Q: What does ML-r²SCAN give for F and I on each other's sites in Na2MgTlHI2F16 [C2/c] (charge: 0)?
A: The swap energy ΔE_swap for two nearby atoms is 3.01 eV.

Task: estimate the ML-r²SCAN result for the Cu–Sn antisite pair in CuSnS2 [P-4m2] (charge: 0).
Answer: swap energy ΔE_swap for two nearby atoms 0.81 eV

Task: estimate the ML-r²SCAN result for the Ac–Mo antisite pair in Ac2MoO6 [C2/c] (charge: 0).
Answer: swap energy ΔE_swap for two nearby atoms 3.82 eV

Q: What does ML-r²SCAN give for the S–Se antisite pair in Hf4C2SeS [P-6m2] (charge: 0)?
A: The swap energy ΔE_swap for two nearby atoms is 0.11 eV.

Q: What does ML-r²SCAN give for the Ni–Mn antisite pair in TaMnNi6 [P4/mmm] (charge: 0)?
A: The swap energy ΔE_swap for two nearby atoms is 0.33 eV.

Q: What does ML-r²SCAN give for the Sc–Be antisite pair in RbBeScS3 [Cmcm] (charge: 0)?
A: The swap energy ΔE_swap for two nearby atoms is 2.15 eV.

Q: What does ML-r²SCAN give for the Mg–Cd antisite pair in Mg3CdTe4 [P-43m] (charge: 0)?
A: The swap energy ΔE_swap for two nearby atoms is -0.03 eV.

Q: What does ML-r²SCAN give for S and Ba on each other's sites in Ba2In2Si3O10S [Pca21] (charge: 0)?
A: The swap energy ΔE_swap for two nearby atoms is 5.91 eV.

Q: What does ML-r²SCAN give for the Pb–Sn antisite pair in PbSn2O6 [C2/m] (charge: 0)?
A: The swap energy ΔE_swap for two nearby atoms is 0.49 eV.

Q: What does ML-r²SCAN give for the Al–N antisite pair in AlTi2O4N [Cmcm] (charge: 0)?
A: The swap energy ΔE_swap for two nearby atoms is 8.01 eV.

Q: What does ML-r²SCAN give for the Ir–Y antisite pair in Y2Ir2Sn [P4/mbm] (charge: 0)?
A: The swap energy ΔE_swap for two nearby atoms is 3.56 eV.

Task: estimate the ML-r²SCAN result for Y and Co on each other's sites in Y3FeCo2Os6 [P42/mnm] (charge: 0).
Answer: swap energy ΔE_swap for two nearby atoms 2.17 eV